ML-r²SCAN gives Sr4Ca6SnN8 (space group No. 14) a clamped-ion dielectric permittivity ε(∞) of 5.67.